About these data: all values are estimated by a machine-learned model of the named method and are neither calculated nor measured. Some random noise has been added.

With the ML-HSE06 functional, the neutral-state binding energy for an added Al atom on top of the layer immediately neighbouring substitutional F on the S site in monolayer WS2 works out to 1.72 eV.
Q: What is the ML-HSE06 neutral-pair binding energy (positive when the pair is more stable than its separate neutral parts) for Ga substituting for W in the first coordination shell of the In_W substitutional defect in monolayer WS2? A: about 1.09 eV.
ML-HSE06 | an extra S atom between lattice sites in the first coordination shell of As on the Be sublattice in BeO | association energy (energy released on pairing, with all species neutral) | about 5.6 eV
Estimated binding energy (cost of moving the two defects far apart, all species neutral) for the first-neighbour pair formed by substitutional W on the Sn site and the Sb-on-Sn substitution in SnO2 (ML-HSE06): 1.09 eV.
ML-HSE06 puts the defect binding energy (pair and separate parts all uncharged, positive means bound) for In occupying one W site directly beside a vacancy left by a missing S atom in monolayer WS2 at 1.6 eV.
Evaluating the binding energy (energy released when two neutral defects form a neutral pair) for the 1NN complex of one S atom in place of a host As atom with one Ni atom in place of a host Al atom in AlAs with ML-HSE06 gives 1.00 eV.
If ML-HSE06 is used for the Ba_Mo substitutional defect immediately neighbouring one N atom in an interstitial position in MoS2 (P63/mmc), the resulting defect binding energy (pair and separate parts all uncharged, positive means bound) is about 2.0 eV.
According to ML-HSE06, the pair binding energy for Ge on the Al sublattice next to O at an interstitial site in α-Al2O3 (remark: all defects neutral) equals 3.7 eV.
Within ML-HSE06, the neutral binding energy (referenced to the two isolated neutral defects, positive if pairing is favoured) for ZrSiO4 with a single Nb interstitial sitting right next to H at a site normally held by O comes to 2.2 eV.
The short answer is that the ML-HSE06 pairing energy (isolated neutral defects minus neutral pair, positive if bound) for a defect pair in monoclinic HfO2 with one N atom in an interstitial position next to interstitial Cu is about 4.3 eV.
ML-HSE06 predicts the pairing energy (isolated neutral defects minus neutral pair, positive if bound) for a complex of the S_O substitutional defect and a single Cr interstitial at nearest-neighbour separation in α-Al2O3 to be about -0.01 eV.
We report the ML-HSE06 pair stabilization energy (energy saved by combining two neutral defects into a neutral complex) for a complex of Ta at an interstitial site and an extra W atom between lattice sites at nearest-neighbour separation in zinc-blende ZnTe as 1.74 eV.
The pairing energy (isolated neutral defects minus neutral pair, positive if bound) that ML-HSE06 assigns to AlAs containing an interstitial W atom and interstitial Zr as nearest neighbours is 1.2 eV.
The pairing energy (isolated neutral defects minus neutral pair, positive if bound) for a pair of adjacent defects in monolayer MoSe2 comprising an adsorbed W atom and an extra Mo atom on the monolayer, according to ML-HSE06, is 1.52 eV.
The ML-HSE06 data give the association energy (energy released on pairing, with all species neutral) for the nearest-neighbour pair of an interstitial Al atom and one S atom in place of a host O atom in HfSiO4 as about 0.50 eV.
The pair stabilization energy (energy saved by combining two neutral defects into a neutral complex) obtained with ML-HSE06 for a complex of the Ag interstitial and an interstitial Al atom at nearest-neighbour separation in C is 3.1 eV.
The short answer is that the ML-HSE06 defect-defect binding energy for an extra Al atom between lattice sites trapped at the O vacancy in α-Al2O3 (remark: all defects neutral) is 3.15 eV.
The pair stabilization energy (energy saved by combining two neutral defects into a neutral complex) obtained with ML-HSE06 for one Pt atom in place of a host Mo atom directly beside a vacant S site in monolayer MoS2 is about 2.6 eV.
